These calculated values have been blurred a little, so none is exact

[approximate HSE06] monoclinic HfO2, complex of S substituting for O and Ta on the Hf sublattice at nearest-neighbour separation (remark: a level of S_O–Ta_Hf may be missing): binding energy (positive if they attract) (S_O(+2) + Ta_Hf(+1) → S_O–Ta_Hf(+3)) = -0.77 eV